Within ML-r2SCAN+rVV10, melt-quenched amorphous H51Pt49 (ρ = 1.771 g/cm³) (remark: a learned potential made the glass) is found to have an E_form of -0.1 eV per atom.

Within ML-DFT (r2SCAN), the sodium lithium beryllium oxide NaLiBe3O4 [P-1] is found to have a m_h of 3 m₀.

WGe [P4/nmm] was studied in ML-DFT (r2SCAN), where its resistivity ρ at 300 K equals 27 μΩ cm.

Within ML-hybrid DFT (HSE06), NaGeI2Cl [P21/c] is found to have an optical permittivity ε_opt of 4.5.